Surrogate-model predictions

Task: estimate the surrogate HSE06 hybrid DFT result for Al on Si's site next to a vacancy of Si in diamond cubic Si in Fd-3m.
Answer: complex binding energy (Al_Si⁻¹ + V_Si⁰ ⇌ (Al_Si–V_Si)⁻¹, energy cost of separating the pair) 1.2 eV

Q: What does ML-HSE06 hybrid DFT give for the complex formed by a zirconium vacancy and zirconium-site phosphorus in ordered Hf0.5Zr0.5O2 in Pc, no. 7 (an ordered alloy)?
A: The complex binding energy (P_Zr⁻³ + V_Zr⁻⁴ ⇌ (P_Zr–V_Zr)⁻⁷, energy cost of separating the pair) is -0.89 eV.

Task: estimate the ML-estimated r2SCAN meta-GGA result for migration of the molybdenum interstitial in SiC in P6_3mc, no. 186 (4H, q=+3).
Answer: migration barrier 2.9 eV

Task: estimate the estimated HSE06 hybrid DFT result for the complex formed by a silicon vacancy and silicon-site titanium in ZrSiO4 in I4_1/amd, no. 141.
Answer: complex binding energy (neutral defects, energy cost of separating the pair) 0.35 eV

Task: estimate the estimated HSE06 hybrid DFT result for the complex formed by indium-site calcium and indium-site calcium in bixbyite In2O3 in Ia-3, no. 206.
Answer: complex binding energy (Ca_In⁻¹ + Ca_In⁰ ⇌ (Ca_In–Ca_In)⁻¹, energy cost of separating the pair) 0.33 eV

Q: What does ML-estimated HSE06 hybrid DFT give for the complex formed by boron-site indium and nitrogen-site gallium in hexagonal BN?
A: The complex binding energy (Ga_N⁺¹ + In_B⁰ ⇌ (Ga_N–In_B)⁺¹, energy cost of separating the pair) is 2.29 eV.

Q: What does ML-predicted HSE06 hybrid DFT give for the complex formed by the copper interstitial and the beryllium interstitial in 2H-WSe2 in P6_3/mmc, no. 194 (remark: shallow levels aren't counted)?
A: The (+3/+2) CTL above the VBM is 0.45 eV.

Q: What does surrogate HSE06 hybrid DFT give for La on Ga's site next to interstitial F in wurtzite GaN in P63mc (remark: shallow levels aren't counted)?
A: The (0/-1) CTL above the VBM is 0.8 eV.

Q: What does ML-predicted HSE06 hybrid DFT give for Ba on Sn's site next to O on Sn's site in α-SnO in P4/nmm?
A: The complex binding energy (Fermi energy at the conduction band edge, energy cost of separating the pair) is 0.81 eV.

Task: estimate the ML-HSE06 hybrid DFT result for B on Ti's site next to C on O's site in anatase TiO2 in I41/amd.
Answer: complex binding energy (B_Ti⁻¹ + C_O⁻² ⇌ (B_Ti–C_O)⁻³, energy cost of separating the pair) 0.3 eV

Task: estimate the ML-predicted r2SCAN meta-GGA result for migration of the manganese interstitial in Ge in Fd-3m, no. 227 (diamond-cubic, q=+1).
Answer: migration barrier 0.35 eV

Task: estimate the ML-predicted HSE06 hybrid DFT result for the complex formed by the lithium interstitial and germanium-site antimony in rutile GeO2 in P4_2/mnm, no. 136.
Answer: complex binding energy (Sb_Ge⁺¹ + Li_i⁺¹ ⇌ (Sb_Ge–Li_i)⁺², energy cost of separating the pair) -0.36 eV

Q: What does ML-predicted r2SCAN meta-GGA give for Ru migration by the interstitial mechanism in ZnS in F-43m (zinc-blende, charge +2)?
A: The migration barrier is 1.26 eV.

Q: What does surrogate HSE06 hybrid DFT give for the complex formed by aluminum-site magnesium and aluminum-site barium in 2H-AlN?
A: The complex binding energy (Ba_Al⁰ + Mg_Al⁻¹ ⇌ (Ba_Al–Mg_Al)⁻¹, energy cost of separating the pair) is 0.35 eV.

Task: estimate the ML-HSE06 hybrid DFT result for the complex formed by oxygen-site sulfur and oxygen-site fluorine in alpha-BeO (remark: shallow levels aren't counted).
Answer: (-1/-3) CTL above the VBM 8.84 eV

Task: estimate the surrogate HSE06 hybrid DFT result for the complex formed by oxygen-site tellurium and yttrium-site silicon in C-type Y2O3 (remark: shallow levels aren't counted).
Answer: (+3/+1) CTL above the VBM 1.59 eV

Task: estimate the surrogate HSE06 hybrid DFT result for the complex formed by gallium-site niobium and gallium-site beryllium in beta-Ga2O3 in C2/m, no. 12.
Answer: complex binding energy (neutral defects, energy cost of separating the pair) 3.01 eV

Q: What does ML-HSE06 hybrid DFT give for Se on O's site next to interstitial Cr in α-Al2O3 in R-3c?
A: The complex binding energy (neutral defects, energy cost of separating the pair) is 0.51 eV.

Q: What does ML-HSE06 hybrid DFT give for the complex formed by silicon-site zirconium and nitrogen-site tellurium in β-Si3N4 in P6_3/m, no. 176?
A: The complex binding energy (neutral defects, energy cost of separating the pair) is 1.84 eV.

Q: What does ML-predicted HSE06 hybrid DFT give for the complex formed by silicon-site sulfur and silicon-site bromine in zincblende Si0.5Ge0.5 (an ordered alloy)?
A: The complex binding energy (Fermi energy at mid-gap, energy cost of separating the pair) is 0.51 eV.

Task: estimate the ML-estimated HSE06 hybrid DFT result for the complex formed by gallium on a lattice site and beryllium on a lattice site in diamond (C).
Answer: complex binding energy (Be_C⁺¹ + Ga_C⁰ ⇌ (Be_C–Ga_C)⁺¹, energy cost of separating the pair) 4.86 eV

Q: What does estimated HSE06 hybrid DFT give for the complex formed by magnesium-site scandium and magnesium-site gallium in periclase (MgO)?
A: The complex binding energy (Fermi energy at the conduction band edge, energy cost of separating the pair) is 0.41 eV.

Task: estimate the estimated HSE06 hybrid DFT result for the complex formed by oxygen-site silicon and gallium-site lithium in InGaZnO4 in P2/m, no. 10 (an ordered alloy).
Answer: complex binding energy (neutral defects, energy cost of separating the pair) 4.74 eV

Task: estimate the ML-estimated HSE06 hybrid DFT result for the complex formed by arsenic-site silicon and gallium-site molybdenum in zincblende GaAs in F-43m, no. 216.
Answer: complex binding energy (neutral defects, energy cost of separating the pair) 1.33 eV